Estimates from a network trained on simulations for real and hypothetical materials:

CaZrAs2O8 (I-4m2), interstitial H
functional: ML-HSE06
remark: further charges may be stable
charge-state transition level (+/0) referenced to the VBM: 4.08 eV

AgInTe2 (I-42d), Se on Te's site, in the growth that favours it most
functional: ML-r2SCAN+rVV10 with HSE06 band edges
remark: further charges may be stable
formation energy with the Fermi level at midgap: 0.09 eV

V2NbC3Cl9O24 (Aea2, No. 41)
functional: ML-HSE06
predicted energy band gap: 2.73 eV

tantalum arsenide (001) [I41md] on cadmium telluride (100) [F-43m]
functional: ML-r2SCAN+rVV10 with HSE06 band edges
remark: this method failed a lab check
φ_Bn: 0.42 eV